Machine-learning estimates, not calculations

According to ML-predicted HSE06, Fe migration by the interstitial mechanism in GaN (P63mc) (wurtzite, charge +3) has a hopping barrier for long-range diffusion of 1.74 eV. At the ML-HSE06 level, La on the C site paired with O replacing a C atom in cubic diamond (C) shows a binding energy (attraction positive) for La_C(-1) + O_C(-1) → La_C–O_C(-2) of 4.17 eV.